Estimates, from a fitted model

# ML-estimated formation enthalpy [eV/atom]; ML-estimated linear coefficient of thermal expansion [10⁻⁶/K]; ML-estimated Debye temperature [kelvins]
Ti₂C (dititanium carbide) (P4₂/mnm, No. 136): -0.76, 6.9, 616
Nb₂C (niobium hemicarbide): -0.60, 6.3, 494
Eu₃In₂(SiO₄)₃ (Ia-3d, No. 230): -3.05, 6.8, 460
HfBr₃ (hafnium(III) bromide) (P6₃/mcm, No. 193): -1.55, 26.6, 130
K₂Zn₃O₄: -1.72, 14.0, 371
La(HSe)₃: -0.88, 17.6, 198
TeSb: -0.12, 17.2, 172
Cd3Ti: -0.05, 17.7, 240
CdH4(ClO)2: -1.14, 23.9, 245
KNiO (I4/mmm, No. 139): -1.12, 24.3, 274
Cs₃SbPdF₁₀: -2.58, 26.8, 170
Cs₅Br₇: -1.88, 44.7, 112
NiSiO₃ (nickel metasilicate): -2.38, 10.0, 663
La3Ga5O12: -2.85, 8.3, 452
Ba2PbRh3Zr: -0.56, 12.8, 181
ZnN₆: 0.52, 27.5, 256
MnOs₂ (P6₃/mmc, No. 194): -0.02, 7.2, 418
KAl₁₀: -0.05, 19.5, 416
AlPd3: -0.67, 12.7, 325
Co₂.₃Ni₀.₇Sn₂S₂: -0.40, 13.4, 339
Ni₂C₂: 0.16, 10.4, 559
Pt₅₁Lu₁₄ (P6/m, No. 175): -0.86, 9.2, 253
SrFeHfSe₄F: -1.75, 13.6, 209
CuH₂: 0.13, 20.2, 412